Values estimated by a neural network (not simulated directly).

With ML-r2SCAN, we obtain for Sr<sub>3</sub>Ge<sub>2</sub>C<sub>2</sub> in P2<sub>1</sub>/m, no. 11 a room-temperature resistivity of 43 μΩ·cm.

Calculations on ThPdZn in P-62m, no. 189 with ML-r2SCAN yield a room-temperature resistivity of 46 μΩ·cm.